## trigonal Ni2In3(01-11) on top of cubic Ge(100), coincidence cell 2
ML-r²SCAN+rVV10 with HSE06 band edges results
remark: this method failed a lab check
hole barrier: -0.02 eV

## P6222 NbGe2(10-10) on Pna21 MgGeN2(100)
ML-r²SCAN+rVV10 results
shortest distance across: 1.94 Å